ML-r2SCAN predicts that Sr5Ni25Ge6Pb4 in Amm2 has a heat of formation of -0.21 eV per atom.
ML-r2SCAN gives InGeIrO6 in P-31c a heat of formation of -1.38 eV per atom.
ML-r²SCAN+U gives Li4Cr7HgF24 in C2/c a valence-band hole effective mass of 19.3 m0.
ML-r2SCAN predicts that the (121) facet of AlCu4P6Ru6Rh2 in Ibam has a vacuum work function of 4.79 eV.